* CaMg2N2 (space group P-3m1), C on N's site: ML-r2SCAN with HSE06 band edges (remark: further charges may be stable) (1+/0) thermodynamic transition level above the valence band edge 0.67 eV
* Zn3O(SO4)2 (space group P21/m), N on O's site: ML-r2SCAN with HSE06 band edges (remark: further charges may be stable) (1+/0) thermodynamic transition level above the valence band edge 0.77 eV
* ordered Mg₀.₈Cd₀.₂S (space group Cmc2₁), S-site P (PS): ML-r2SCAN+rVV10 with HSE06 band edges (remark: further charges may be stable) (1+/0) thermodynamic transition level above the valence band edge 1.06 eV
* nickel titanium trioxide (space group R-3), native Ti interstitial (Tiᵢ): ML-DFT-HSE06 (remark: further charges may be stable) (1+/0) thermodynamic transition level above the valence band edge 3.89 eV
* ordered Ca₀.₇₅Sr₀.₂₅O (space group Cmmm), native Ca interstitial (Caᵢ): ML-DD-RSH-CAM (remark: further charges may be stable) (1+/0) thermodynamic transition level above the valence band edge 6.38 eV
* I₆Na₂Te (space group P2₁/c), interstitial H (Hᵢ): ML-DFT-HSE06 (remark: further charges may be stable) (1+/0) thermodynamic transition level above the valence band edge 1.27 eV
* Rb2LiMg2F7 (space group Pnma), interstitial Mg: ML-r2SCAN with HSE06 band edges (remark: further charges may be stable) (1+/0) thermodynamic transition level above the valence band edge 8.18 eV
* germanium carbide (space group F-43m), C-site N (NC): ML-DFT-HSE06 (remark: further charges may be stable) (1+/0) thermodynamic transition level above the valence band edge 2.31 eV
* MgZn2O3 (space group Imm2), Cl on O's site: ML-r2SCAN with HSE06 band edges (remark: further charges may be stable) (1+/0) thermodynamic transition level above the valence band edge 3.18 eV
* As₄CdGa₄S (space group R3m), Cd-site Co (CoCd): ML-DFT-HSE06 (remark: further charges may be stable) (1+/0) thermodynamic transition level above the valence band edge 0.01 eV
* B₆O₁₂Te (space group P-3), O-site H (HO): ML-DFT-HSE06 (remark: further charges may be stable) (1+/0) thermodynamic transition level above the valence band edge 3.25 eV
* caesium metaperiodate (space group I4₁/a), vacancy on the O sublattice (VO): ML-DD-RSH-CAM (remark: further charges may be stable) (1+/0) thermodynamic transition level above the valence band edge 2.96 eV
* SiC (space group F-43m), P on Si's site: ML-DFT-HSE06 (remark: further charges may be stable) (1+/0) thermodynamic transition level above the valence band edge 2.21 eV
* Li2HfSe2S (space group Immm), Li vacancy: ML-r2SCAN with HSE06 band edges (remark: further charges may be stable) (1+/0) thermodynamic transition level above the valence band edge 0.09 eV
* MgHgSn2P4 (space group I-4), Cu on Mg's site: ML-r2SCAN with HSE06 band edges (remark: further charges may be stable) (1+/0) thermodynamic transition level above the valence band edge 0.20 eV
* elemental iodine (space group Fd-3m), P at a substitutional site (PI): ML-r2SCAN with HSE06 band edges (remark: further charges may be stable) (1+/0) thermodynamic transition level above the valence band edge 0.42 eV
* GePbS₈Se₈Ti₆ (space group I-42m), native S interstitial (Sᵢ): ML-r2SCAN with HSE06 band edges (remark: further charges may be stable) (1+/0) thermodynamic transition level above the valence band edge 0.35 eV
* natisite-type GeLi₂O₅Ti, O-site S (SO): ML-DFT-HSE06 (remark: further charges may be stable) (1+/0) thermodynamic transition level above the valence band edge 1.45 eV
* CaZr2O5 (space group C2/c), O vacancy: ML-DD-RSH-CAM (remark: further charges may be stable) (1+/0) thermodynamic transition level above the valence band edge 5.48 eV
* K₂PdSe₂ (space group Immm), native K interstitial (Kᵢ): ML-DFT-HSE06 (remark: further charges may be stable) (1+/0) thermodynamic transition level above the valence band edge 1.59 eV
* Ga₂N₃Y (space group Cmc2₁), N-on-Ga antisite defect (NGa): ML-r2SCAN with HSE06 band edges (remark: further charges may be stable) (1+/0) thermodynamic transition level above the valence band edge 1.60 eV
* O₈RuS₂ (space group C2/m), Ru-site Nb (NbRu): ML-r2SCAN with HSE06 band edges (remark: further charges may be stable) (1+/0) thermodynamic transition level above the valence band edge 1.58 eV
* O₁₂SeTeU₂ (space group P321), vacancy on the O sublattice (VO): ML-DD-RSH-CAM (remark: further charges may be stable) (1+/0) thermodynamic transition level above the valence band edge 3.13 eV
* Fe3Al2Si3 (space group P-1), interstitial H: ML-r2SCAN with HSE06 band edges (remark: further charges may be stable) (1+/0) thermodynamic transition level above the valence band edge 0.69 eV